Surrogate-model predictions

[ML-estimated r2SCAN+rVV10] Ag(100) grown on MgSiAs₂(001) (remark: this method failed a lab check: work of separation): work of separation = 1.42 J/m²
[ML-estimated r2SCAN+rVV10] Hf₃Te₂(001) grown on LuIr₂(111): work of separation = 1.31 J/m²